{"compound": "interface between ZrOs and germanium(111)", "method": "ML-r2SCAN with HSE06 band edges", "remark": "this method failed a lab check", "electron barrier [eV]": 0.41}
{"compound": "interface between Zr5Si3 and boron arsenide (110)", "method": "ML-r2SCAN meta-GGA", "interface energy [J/m²]": 0.56}
{"compound": "1L-WSi2N4 supported on hafnium nitride (100)", "method": "ML-r2SCAN+rVV10", "unrelaxed work of separation [J/m²]": 0.70}
{"compound": "cubic cobalt aluminide (110)/monoclinic strontium metaniobate (011) stack", "method": "ML-r2SCAN+rVV10 with HSE06 band edges", "remark": "this method failed a lab check", "electron barrier [eV]": 0.92}
{"compound": "tin(100) bonded to niobium nitride (001)", "method": "ML-r2SCAN+rVV10", "remark": "this method failed a lab check", "work of separation [J/m²]": 1.25}
{"compound": "a-Si0.59Al0.37Ti0.04O1.232N0.389", "method": "ML-r2SCAN meta-GGA", "remark": "a learned potential made the glass", "formation energy [eV/atom]": -2.48}
{"compound": "Ca10As2S7", "space_group": "C2/m", "system": "Ca vacancy", "method": "ML-DD-RSH-CAM", "remark": "further charges may be stable", "transition level above valence band (0/-1) [eV]": 0.42}
{"compound": "K2Tl3PuO6", "space_group": "C2/m", "system": "(001) surface", "method": "ML-r2SCAN meta-GGA", "ionization potential [eV]": 4.35}
{"compound": "orthorhombic KNaSO4", "space_group": "Cmm2", "method": "ML-r2SCAN meta-GGA", "hole mass [m_e]": 8.9}
{"compound": "Zn0.375Cd0.625Se/In0.9375Ga0.0625P on In0.125Al0.875Sb(001)", "method": "ML-HSE06 + SOC", "remark": "this method failed a lab check", "electron barrier from the first layer into the second [eV]": -0.02}
{"compound": "a-Y0.35La0.26Si0.23Ba0.16O0.8N0.49", "method": "ML-r2SCAN+rVV10", "remark": "a learned potential made the glass", "formation energy [eV/atom]": -2.72}
{"compound": "Pm-3m LaSn3(100) on Pbam Bi2Al4O9(001)", "method": "ML-r2SCAN+rVV10 with HSE06 band edges", "remark": "this method failed a lab check", "electron barrier [eV]": 0.96}
{"compound": "triclinic CsMgMnGeCl10", "space_group": "P-1", "method": "ML-r2SCAN+U+rVV10", "electron effective mass [m_e]": 6.6}
{"compound": "non-crystalline Si₀.₅₅Ca₀.₃₄Y₀.₁₁O₀.₉₄N₀.₄₄", "method": "ML-r2SCAN+rVV10", "remark": "a learned potential made the glass", "density [g/cm³]": 3.15}
{"compound": "rhombohedral Cd3PdF8", "space_group": "R-3", "system": "(01-15) slab", "method": "ML-r2SCAN meta-GGA", "ionization potential [eV]": 6.98}
{"compound": "a-Si44H56 (at.%, 1.536 g/cm3)", "method": "ML-r2SCAN+rVV10", "remark": "a learned potential made the glass", "Young's modulus [GPa]": 29.5}
{"compound": "amorphous Si45Se28K27 oxide", "method": "ML-r2SCAN+rVV10", "remark": "a learned potential made the glass", "density [g/cm³]": 2.83}
{"compound": "tetragonal Hf2CoSi3Te3", "space_group": "P4mm", "method": "ML-r2SCAN meta-GGA", "bulk modulus [GPa]": 46.9}
{"compound": "largely disordered Rh3Ca on a hafnium silicate substrate", "method": "ML-r2SCAN meta-GGA", "remark": "a learned potential made the glass", "unrelaxed work of separation [J/m²]": 2.45}
{"compound": "rhombohedral CaGe3Se4", "space_group": "R3m", "method": "ML-r2SCAN+rVV10", "mean lattice thermal conductivity with one isotope of each element at 300 K by the Boltzmann equation in r2SCAN [W/(m K)]": 1.80}
{"compound": "trigonal CsLiThF6", "space_group": "P-3", "method": "ML-r2SCAN meta-GGA", "formation energy [eV/atom]": -3.85}
{"compound": "interface between molybdenum mononitride and germanium(110)", "method": "ML-r2SCAN meta-GGA", "interface energy [J/m²]": -1.94}
{"compound": "tetragonal Ra2NbVO6", "space_group": "I4/mmm", "method": "ML-HSE06 hybrid DFT", "electronic permittivity": 5.11}
{"compound": "trigonal Ti3Cd4B4", "space_group": "P-3m1", "system": "(0001) slab", "method": "ML-r2SCAN meta-GGA", "work function [eV]": 4.34}